However they are worded, all statements below give machine-learned estimates of the named method's results, not calculations or measurements. Some random noise has been added.

Property: relaxed work of adhesion; system: an overlayer of Ta (110) on baddeleyite-structured HfO$_{2}$ (001) with 8.8 chlorine atoms per square nanometre at the buried interface (remark: this method failed a lab check: a work of adhesion's change between two substrates); ML-estimated r2SCAN+rVV10 value: 0.32 J/m².
The ML-estimated r2SCAN number for the work of separation after relaxation of the Sr (001)/Ti-terminated Ti$_{5}$Si$_{3}$ (0001) boundary decorated with chromium at a dose of 1.0e15 cm^-2 (remark: not checked against measurements) is 1.6 J/m².
Q: What is the ML-estimated r2SCAN interfacial work of separation for a film of Ir (111) on CaWO$_{4}$ (001) with fluorine at 6.1 atoms per nm² at the interface (remark: not checked against measurements)? A: 1.1 J/m².
Property: work of separation (relaxed, with the impurity staying on whichever surface gives the lower energy); system: TiN (001) deposited over hydrogen at 1/2 monolayer coverage on AlF$_{3}$ (01-12) (remark: not checked against measurements); ML-estimated r2SCAN value: 0.8 J/m².
[ML-estimated r2SCAN] The relaxed film-substrate work of separation for an overlayer of In (101) on Ni$_{2}$Si (210) with an amount of aluminum equivalent to 0.83 ML at the buried interface (remark: not checked against measurements) is 1.4 J/m².
With ML-estimated r2SCAN+rVV10, the relaxed separation energy per unit area for the Cu (111)/WO$_{3}$ (010) boundary decorated with boron at a coverage of 0.15 ML (remark: this method failed a lab check: a work of adhesion's change between two substrates) is about 0.9 J/m².
For the relaxed separation work for the Ag (001)/rutile-structured GeO$_{2}$ (100) junction incorporating a sheet density of 1.2e15 chlorine atoms per cm² (remark: not checked against measurements), the ML-estimated r2SCAN value is 0.07 J/m².
This section concerns a layer of Sn (100) on a substrate of Al-terminated V$_{2}$AlC (0001) with chlorine at a dose of 1.2e15 cm^-2 sandwiched between them (remark: this method has passed no lab check, and failed one on pairs that react), whose relaxed adhesion energy (work per area to split the interface, minimized over which surface keeps the impurity) in ML-estimated r2SCAN+rVV10 is 1.1 J/m².
